Surrogate-model predictions

monoclinic HfO2, first-neighbour pair formed by the Ta-on-Hf substitution and As at a site normally held by O | surrogate HSE06 | reaction energy gain for As_O(+5) + Ta_Hf(+1) → As_O–Ta_Hf(+6) -0.94 eV
SiC, interstitial As carrying total charge 0, 3C | ML-predicted r2SCAN | migration energy 1.66 eV